Estimates for ideal, clean interfaces

1. TaSe3 (10-2) (P2_1/m)/Co2Si (100) (Pnma) junction: ML-r²SCAN+rVV10 W_sep 2.44 J m-2
2. I4/mmm TiH2(112) on Im-3m Mo(110): ML-r²SCAN+rVV10 W_sep 3.34 J m-2